compound & space group & functional & remark & highest-frequency Γ mode without LO–TO splitting [cm-1] \\
\hline
ZnAlGaSSe$_3$ & #1 & ML-r2SCAN+rVV10 & without LO-TO splitting & 410 \\
B6C & R-3m & ML-DFT-r2SCAN & without LO-TO splitting & 1314 \\
NH$_4$H$_2$PO$_2$ & #67 & ML-r2SCAN+rVV10 & without LO-TO splitting & 3494 \\
CaCo(AsO$_4$)(OH) & #62 & ML-r2SCAN+U & without LO-TO splitting & 3492 \\
Na$_2$AcTcN$_4$ & #31 & ML-DFT-r2SCAN & without LO-TO splitting & 912 \\
Zn$_3$K$_2$H$_8$ & #12 & ML-r2SCAN+rVV10 & without LO-TO splitting & 1830 \\
Ag$_5$MnS$_8$SbSn & I$\bar{4}$ & ML-DFT-r2SCAN & without LO-TO splitting & 343 \\
Sr$_2$Ca$_3$ZnCoNi$_2$O$_{12}$ & #31 & ML-r2SCAN+U & without LO-TO splitting & 668 \\
Zr$_2$CoAs$_3$ & #160 & ML-r2SCAN+rVV10 & without LO-TO splitting & 268 \\
NdVO$_4$ & #141 & ML-DFT-r2SCAN & without LO-TO splitting & 900 \\
Y$_5$AuGa$_4$ & #123 & ML-DFT-r2SCAN & without LO-TO splitting & 190 \\
NdN & #186 & ML-DFT-r2SCAN & without LO-TO splitting & 419 \\
Pr4Y2Mg3Bi3Se2N & R-3 & ML-DFT-r2SCAN & without LO-TO splitting & 381 \\
Cu$_2$Mn$_2$Ge$_4$O$_{11}$(OH)$_4$·2H$_2$O & #5 & ML-r2SCAN+U & without LO-TO splitting & 3591 \\
ZrV$_2$C$_2$ & #71 & ML-DFT-r2SCAN & without LO-TO splitting & 705 \\
RhVS$_3$ & #14 & ML-r2SCAN+rVV10 & without LO-TO splitting & 427 \\
NaPrGd2SiS7 & P-1 & ML-DFT-r2SCAN & without LO-TO splitting & 529 \\
Mg$_2$Cr$_3$VS$_8$ & #166 & ML-DFT-r2SCAN & without LO-TO splitting & 389 \\
NaLaP2Se6 & P-31c & ML-r2SCAN+rVV10 & without LO-TO splitting & 477 \\
Ca$_6$Gd$_7$YO$_{18}$ & #1 & ML-DFT-r2SCAN & without LO-TO splitting & 571 \\
Pb2HgO2Cl2 & C2/m & ML-HSEsol & without LO-TO splitting & 586 \\
TiSiHg$_3$Pb$_3$O$_{10}$ & #121 & ML-DFT-r2SCAN & without LO-TO splitting & 919 \\
Lu(CO3)Br & Pnma & ML-DFT-r2SCAN & without LO-TO splitting & 1706 \\
AgBiS$_2$ & #156 & ML-r2SCAN+rVV10 & without LO-TO splitting & 289 \\